compound & space group & case & functional & remark & result \\
\hline
La$_{2}$Pd$_{3}$Ga$_{5}$ & Ibam & - & ML-DFT-r2SCAN & - & compression modulus 100 GPa \\
LaY$_{2}$Ag$_{3}$ & P4/mmm & - & ML-DFT-r2SCAN & - & ħω_p 4.52 eV \\
Ti–Sb–Se–S glass (13 at.% Ti, 10 at.% Sb, 35 at.% Se and 42 at.% S) & - & - & ML-r2SCAN+rVV10 & a learned potential made the glass & energy of formation ΔE$_{f}$ -0.37 eV per atom \\
AlBON glass (30.9 at.% Al, 14.5 at.% B, 27.3 at.% O and 27.3 at.% N) & - & - & ML-r2SCAN with HSE06's shift & a learned potential made the glass; this method failed a lab check & predicted optical band gap E$_{g}$ from the Tauc plot 4.75 eV \\
amorphous Si68Y22B10 oxide & - & - & ML-DFT-r2SCAN & a learned potential made the glass & dielectric constant κ (static) 6.39 \\
CaZrAl$_{4}$ & F-43m & - & ML-DFT-r2SCAN & - & ħω_p 3.05 eV \\
GaScAs2 & P-4m2 & neutral Ga vacancy, Ga-rich & ML-DFT-r2SCAN & - & formation energy E$_{f}$ 3.34 eV \\
Cd$_{2}$Pb$_{2}$BrO$_{2}$F$_{9}$ & P-1 & - & ML-r2SCAN+rVV10 & - & valence-band hole effective mass 7.5 m₀ \\
amorphous As29Ga13Si6Te52 & - & - & ML-DFT-HSE06 & a learned potential made the glass & predicted electronic band gap ignoring tail states 1.48 eV \\
CsPb$_{2}$Br$_{5}$ (110) surface & I4/mcm & - & ML-r2SCAN+rVV10 & - & valence band maximum below the vacuum level 6.22 eV \\
CoAcSe & Pmn21 & - & ML-r2SCAN+D3 & - & predicted band-gap energy 0.00 eV \\
Si–As–Sb–Te–S glass (17 at.% Si, 23 at.% As, 22 at.% Sb, 4 at.% Te and 34 at.% S) & - & - & ML-r2SCAN+D3 & a learned potential made the glass & per-atom formation energy -0.23 eV per atom \\
La$_{2}$InGaO$_{6}$ & P2$_{1}$/c & - & ML-DFT-r2SCAN & - & compression modulus 169 GPa \\
PrOCl(001) [P4/nmm]/FeSi(100) [P2$_{1}$3] interface & - & - & ML-r2SCAN+rVV10 with HSE06 band edges & 4f levels left out & ΔE$_{v}$ (PrOCl relative to FeSi) -3.08 eV \\
Zn–Ge–Te–S glass (8 at.% Zn, 7 at.% Ge, 69 at.% Te and 16 at.% S) & - & - & ML-r2SCAN+rVV10 & a learned potential made the glass & mass density 5.17 g/cc \\
interface of BaTiO$_{3}$ with Sr$_{0.5}$Pb$_{0.5}$Zr$_{0.25}$Sn$_{0.75}$O$_{3}$ on K$_{0.5}$Ag$_{0.5}$Ta$_{0.5}$Nb$_{0.5}$O$_{3}$(001) & - & - & an ML model of a dielectric-dependent hybrid + spin-orbit coupling & this method failed a lab check & ΔE$_{v}$ (BaTiO$_{3}$ relative to Sr$_{0.5}$Pb$_{0.5}$Zr$_{0.25}$Sn$_{0.75}$O$_{3}$) -0.30 eV \\
amorphous Zr74Nb20C6 oxide & - & - & ML-r2SCAN+rVV10 & a learned potential made the glass & mass density 5.25 g/cc \\
ScAu$_{2}$Ga$_{2}$ (100) surface & Fddd & - & ML-DFT-r2SCAN & - & surface energy per unit area 0.95 J/m2 \\
Sr$_{3}$YIr$_{8}$ (01-15) surface & R3m & - & ML-DFT-r2SCAN & - & surface energy per unit area 1.62 J/m2 \\
Rb2SnTe5 & I4/mcm & (101) surface, from the bulk band edges & ML-DFT-HSE06 & - & valence band maximum below the vacuum level 4.53 eV \\
Mg4Ti4O11 & P-62m & - & ML-r2SCAN+U & - & valence-band hole effective mass 3.8 m₀ \\
Ra2EuSbO6 & Fm-3m & - & ML-DFT-HSE06 & - & predicted band-gap energy 3.44 eV \\
Zr in Al at 900 K & - & - & ML-DFT-r2SCAN & - & free energy change per solute atom on segregation from the bulk to grain boundaries -0.42 eV \\
CdAlAsS & R3m & Vac$_{\mathrm{Cd}}$, at the allowed chemical potentials that minimize its formation energy & ML-r2SCAN with HSE06 band edges & further charges may be stable & defect formation energy with E$_{F}$ halfway between the VBM and CBM 1.75 eV \\
Ta2W3Fe10 & C2/m & (24-1) surface & ML-DFT-r2SCAN & - & WF 4.37 eV \\
Ag$_{2}$BeSnSe$_{4}$ & I-42m & neutral Vac$_{\mathrm{Se}}$, selenium-rich environment & ML-r2SCAN+rVV10 & - & formation energy E$_{f}$ 1.43 eV \\
CaLuScZrS6 & C2 & - & ML-DFT-r2SCAN & - & ΔH$_{f}$ -2.15 eV per atom \\
hafnium & P6$_{3}$/mmc & dilute solid solution of gallium & ML-DFT-r2SCAN & - & dissolution energy from the elemental solute -0.61 eV \\
magnesium telluride & P6$_{3}$/mmc & F$_{\mathrm{Te}}$, at the allowed chemical potentials that minimize its formation energy & ML-r2SCAN+rVV10 with HSE06 band edges & further charges may be stable & defect formation energy with E$_{F}$ halfway between the VBM and CBM 0.86 eV \\
Cd3Al2Se6 & R3 & - & ML-DFT-r2SCAN & without LO-TO splitting & maximum zone-center phonon frequency (no LO-TO splitting) 379 1/cm \\
Sr$_{2}$InZn$_{3}$Pd$_{4}$ & P4mm & - & ML-DFT-r2SCAN & - & ħω_p 4.73 eV \\
Cs$_{2}$B$_{2}$O(VO$_{4}$)$_{2}$ & P-1 & - & ML-r2SCAN+U & - & valence-band hole effective mass 13.5 m₀ \\